- AlB2-type YbSi₂(112̄1)/tetragonal GeO₂(100) interface: ML-r2SCAN+rVV10 interface dipole -1.78 eV
- P-62m Yb3Si5(10-10) on F-43m CdTe(110): ML-r2SCAN+rVV10 interface dipole -0.63 eV